Surrogate-model predictions

| Crystal | Space group | System | Functional | Remark | Result |
|---|---|---|---|---|---|
| Hf0.5Zr0.5O2 in hafnia's polar orthorhombic form, with Hf and Zr in alternate (001) planes | - | Si_Hf substitutional defect next to the In_Zr substitutional defect | surrogate HSE06 | shallow levels aren't counted | -1/-3 charge-state transition energy above the VBM 5.14 eV |
| SiC | - | Cd(C) diffusing via V(C) [0], 3C | surrogate r2SCAN | - | migration enthalpy 5.78 eV |
| In2O3 | - | H interstitial in charge state +1, bixbyite | ML-predicted r2SCAN | - | migration enthalpy 0.77 eV |
| HfO2 | Pca21 | Fe migration by the interstitial mechanism, polar orthorhombic, charge +1 | ML-predicted r2SCAN | - | energy barrier for diffusion (excluding formation) 2.21 eV |
| Si | Fd-3m | Pd migration by the interstitial mechanism, diamond-cubic, charge +2 | ML-estimated r2SCAN | - | migration barrier 0.63 eV |
| diamond | - | nearest-neighbor pair of a K interstitial and a Be atom occupying a C site | estimated HSE06 | - | binding energy (positive if they attract) (between neutral defects) 6.63 eV |
| wurtzite ZnO | P63mc | Al on Zn's site next to interstitial Cl | ML-predicted HSE06 | - | binding energy of the neutral pair -0.62 eV |
| tetragonal SrTiO3 | - | first-neighbour pair formed by an interstitial N atom and Nb on the Ti sublattice | ML-predicted HSE06 | - | pair binding energy (Nb_Ti(+1) + N_i(0) → Nb_Ti–N_i(+1)) -0.06 eV |
| germanium | - | As atom occupying a Ge site next to Nb on the Ge site | estimated HSE06 | - | binding energy of the complex formed via As_Ge(+1) + Nb_Ge(+1) → As_Ge–Nb_Ge(+2) -0.09 eV |
| β-Ga2O3 | - | Zr on the Ga sublattice and the Zr-on-Ga substitution on neighbouring sites | surrogate HSE06 | - | fixed-charge binding energy for Zr_Ga(+1) + Zr_Ga(+1) → Zr_Ga–Zr_Ga(+2) -0.31 eV |
| anatase (TiO2) | - | Br replacing an O atom paired with a Ti vacancy | ML-estimated HSE06 | - | reaction energy gain for Br_O(+1) + v_Ti(-2) → Br_O–v_Ti(-1) 1.82 eV |
| alpha-quartz SiO2 | P3221 | Sc_Si-V_Si pair | ML-estimated HSE06 | - | binding energy (attraction positive) for Sc_Si(-1) + v_Si(-1) → Sc_Si–v_Si(-2) 2.11 eV |
| quartz-type GeO2 | - | nearest-neighbor pair of a K_i interstitial and a Fe interstitial | surrogate HSE06 | - | neutral-state association energy 0.86 eV |
| theta-Al2O3 | - | La-on-Al substitution immediately neighbouring one Be atom in an interstitial position | ML-estimated HSE06 | - | binding energy (positive if they attract) (Fermi level at the valence band's top) -0.47 eV |
| wurtzite AlN | - | Sc substituting for Al immediately neighbouring one Nb atom in place of a host Al atom | ML-HSE06 | shallow levels aren't counted | transition level for 0/-1 relative to the VBM 5.12 eV |
| MgO | Fm-3m | Ge on the Mg sublattice with Ti occupying one Mg site as its nearest neighbour | estimated HSE06 | - | binding energy for all-neutral constituents 0.37 eV |
| zinc-blende GaAs | - | Y on the Ga site next to a C interstitial | estimated HSE06 | - | binding energy (positive if they attract) (Y_Ga(0) + C_i(+2) → Y_Ga–C_i(+2)) 0.4 eV |
| rutile SnO2 | - | F on the O sublattice next to substitutional Sc on the Sn site | surrogate HSE06 | shallow levels aren't counted | transition level for +1/0 relative to the VBM 0.48 eV |
| hexagonal GaN | - | Te_N substitution paired with a Zn atom occupying a Ga site | ML-HSE06 | shallow levels aren't counted | location of ε(+1/0) above the valence band edge 0.87 eV |
| sinoite (Si2N2O) | - | Sc_Si-Si_O complex | ML-HSE06 | - | binding energy associated with Sc_Si(0) + Si_O(+3) → Sc_Si–Si_O(+3) 4.98 eV |
| zinc-blende GaP | F-43m | V_P defect directly beside Ti occupying one Ga site | ML-predicted HSE06 | shallow levels aren't counted | transition level above valence band (+2/+1) 0.49 eV |
| rhombohedral LiTaO3 | - | Co_int in charge state +2 | surrogate r2SCAN | - | energy barrier for diffusion (excluding formation) 1.8 eV |
| A-La2O3 | - | C at a site normally held by La immediately neighbouring Al on the La sublattice | surrogate HSE06 | - | binding energy (positive if they attract) (Fermi level at mid-gap) 0.58 eV |
| monoclinic ZrO2 | P21/c | substitutional tin on the zirconium sublattice beside gallium in place of one zirconium atom | ML-HSE06 | - | binding energy (positive if they attract) (between neutral defects) 0.19 eV |